A fitted model's guesses for possibly hypothetical materials (not simulated directly):

Crystal, Symmetry, Case, Functional, Remark, Result
Cr5InS8, #1, "N at the S position, at the allowed chemical potentials that minimize its formation energy", ML-r²SCAN with HSE06 band edges, further charges may be stable, formation energy with Fermi level in mid gap 1.7 eV
NdPS, #62, "As at the S position, at the allowed chemical potentials that minimize its formation energy", ML-r²SCAN with HSE06 band edges, further charges may be stable, formation energy with Fermi level in mid gap 1.3 eV
chalcopyrite magnesium germanium phosphide, -, Cr at the Ge position, "an ML model of the study of a defect (r²SCAN, against HSE06's band edges)", further charges may be stable, "defect's formation energy in mid-gap, under the growth that favours it 1.6 eV"
antimony thiophosphate, #2, "Al at the Sb position, at the allowed chemical potentials that minimize its formation energy", ML-r²SCAN+rVV10 with HSE06 band edges, further charges may be stable, formation energy with Fermi level in mid gap 0.5 eV